Q: What does ML-HSE06+SOC give for the interface of In0.5Al0.5As0.5625Sb0.4375 with In0.625Al0.375As0.6875Sb0.3125 on a (001) AlAs0.55Sb0.45 substrate (remark: this method failed a lab check)?
A: The conduction band offset ΔEc (positive if lower in In0.5Al0.5As0.5625Sb0.4375) is -0.29 eV.

Q: What does ML-HSE06+SOC give for the interface of Al0.9375In0.0625As with GaP0.5As0.5 on a (001) Zn0.875Cd0.125Se substrate (remark: this method failed a lab check)?
A: The conduction band offset ΔEc (positive if lower in In0.0625Al0.9375As) is 0.06 eV.

Task: estimate the ML-HSE06+SOC result for the interface of AlAs with GaP0.3125As0.6875 on a (001) GaP0.8125Sb0.1875 substrate (remark: this method failed a lab check).
Answer: conduction band offset ΔEc (positive if lower in AlAs) 0.34 eV

Q: What does ML-HSE06+SOC give for the interface of Ga0.625Al0.375P with Al0.125Ga0.875As0.75Sb0.25 on a (001) GaP substrate (remark: this method failed a lab check)?
A: The conduction band offset ΔEc (positive if lower in Al0.375Ga0.625P) is 0.02 eV.

Q: What does ML-HSE06+SOC give for Hg0.0625Mg0.9375Se/GaSb on ZnTe(001) (remark: this method failed a lab check)?
A: The conduction band offset ΔEc (positive if lower in Hg0.0625Mg0.9375Se) is -0.04 eV.

Task: estimate the ML-HSE06+SOC result for the interface of Ga0.8125Al0.1875As0.5625P0.4375 with Al0.75Ga0.25As0.5Sb0.5 on a (001) InP substrate (remark: this method failed a lab check).
Answer: conduction band offset ΔEc (positive if lower in Ga0.8125Al0.1875As0.5625P0.4375) 0.44 eV

Task: estimate the ML-HSE06+SOC result for the interface of In0.375Al0.625As0.875Sb0.125 with Al0.6875In0.3125Sb on a (001) GaSb substrate (remark: this method failed a lab check).
Answer: conduction band offset ΔEc (positive if lower in In0.375Al0.625As0.875Sb0.125) 0.68 eV

Task: estimate the ML-HSE06+SOC result for the interface of In0.1875Ga0.8125As0.1875P0.8125 with GaSb0.6875As0.3125 on a (001) GaSb substrate (remark: this method failed a lab check).
Answer: conduction band offset ΔEc (positive if lower in In0.1875Ga0.8125As0.1875P0.8125) 0.16 eV

Task: estimate the ML-HSE06+SOC result for the interface of Si with AlSb0.1875As0.8125 on a (001) GaAs substrate (remark: this method failed a lab check).
Answer: conduction band offset ΔEc (positive if lower in Si) 0.57 eV

Task: estimate the ML-HSE06+SOC result for the interface of InSb0.125P0.875 with Al0.625Ga0.375As0.4375Sb0.5625 on a (001) GaAs substrate (remark: this method failed a lab check).
Answer: conduction band offset ΔEc (positive if lower in InP0.875Sb0.125) 0.47 eV

Task: estimate the ML-HSE06+SOC result for the interface of In0.25Ga0.75As0.375P0.625 with Al0.25In0.75P on a (001) GaAs substrate (remark: this method failed a lab check).
Answer: conduction band offset ΔEc (positive if lower in In0.25Ga0.75As0.375P0.625) 0.09 eV

Q: What does ML-HSE06+SOC give for InAs/In0.5Al0.375Ga0.125As0.75Sb0.25 on In0.875Al0.125As(001) (remark: this method failed a lab check)?
A: The conduction band offset ΔEc (positive if lower in InAs) is 0.57 eV.

Task: estimate the ML-HSE06+SOC result for the interface of Al0.875In0.125N with In0.125Al0.5Ga0.375N on a (0001) GaN substrate (remark: this method failed a lab check).
Answer: conduction band offset ΔEc (positive if lower in In0.125Al0.875N) -0.47 eV

Q: What does ML-HSE06+SOC give for the interface of Si0.875Ge0.03125Sn0.09375 with Ge on a (001) Si0.25Ge0.75 substrate (remark: this method failed a lab check)?
A: The conduction band offset ΔEc (positive if lower in Si0.875Ge0.03125Sn0.09375) is 0.49 eV.

Task: estimate the ML-HSE06+SOC result for the interface of In0.125Al0.375Ga0.5As0.125P0.875 with AlSb0.125As0.875 on a (001) Al0.9375Ga0.0625As0.3125P0.6875 substrate (remark: this method failed a lab check).
Answer: conduction band offset ΔEc (positive if lower in In0.125Al0.375Ga0.5As0.125P0.875) -0.29 eV

Task: estimate the ML-HSE06+SOC result for the interface of In0.125Ga0.875As0.6875P0.3125 with Al0.0625In0.9375As on a (001) InP substrate (remark: this method failed a lab check).
Answer: conduction band offset ΔEc (positive if lower in In0.125Ga0.875As0.6875P0.3125) -0.35 eV